Estimates, from a fitted model

Columns: ML-estimated longitudinal velocity [km s⁻¹]; ML-estimated volume per atom [Å³]
InGeS₃ is 3.76, 22.4
Ba₂CdSb₂ is 3.23, 36.9
NaZn4Sb2P is 3.47, 22.5
Fe1.05Zn0.0008Mn0.0092Ge0.96H6O6 is 5.9, 8.16
lutetium bromide (LuBr₃) is 2.47, 33.2
Cu₀.₉₂Ag₀.₀₈InSe₂ is 3.98, 24.5
Cu₂.₉Ag₀.₁SbSe₄ (I4̄2m) is 3.92, 22.7
La2Al3 is 4.65, 24.9
Mg₄Zn₃P₆Ge is 5.9, 19.74
CoSbSe is 5.2, 18.25
Au₀.₉₅Ni₀.₀₅ is 3.24, 16.66
C2GeZr3 is 6.9, 15.05
Nb₆Mn₇ is 5.6, 14.37
AlSiH2 is 6.3, 14.04
beryllium arsenide (Be₃As₂) is 6.3, 14.31
Cd₂Ru₂Te₇ is 3.43, 26.4
Tb₆CuTe₂ is 3.53, 27.2